crystal, symmetry, system, theory, remark, result
triclinic Cu3V(BrO3)6, "P-1, no. 2", -, ML-r²SCAN, -, magnetization 0.039 T
orthorhombic Cd5Ga5Fe3Co2O20, "Cmcm, no. 63", "antisite Fe on the Ga sublattice, under the most favorable growth conditions for the defect", ML-r²SCAN with HSE06 band edges, further charges may be stable, energy of formation for net charge 0 with the electron chemical potential at the VBM 0.22 eV
monoclinic Cu2SrO3, "C2/c, no. 15", -, ML-r²SCAN+U, -, site magnetic moment (max.) 0.60 μB
orthorhombic Ba5ZrTi4O15, "Cmm2, no. 35", -, ML-r²SCAN, -, "maximum e31,f 3.45 C/m²"